Surrogate-model predictions (not calculations)

[an ML model of a dielectric-dependent hybrid + spin-orbit coupling] NaTaO3/Sr0.5Pb0.5SnO3 interface, (001) orientation, at the in-plane lattice constant of Ba0.5Sr0.5TiO3 (remark: this method failed a lab check): valence band offset Ev(first layer) − Ev(second layer) = -0.77 eV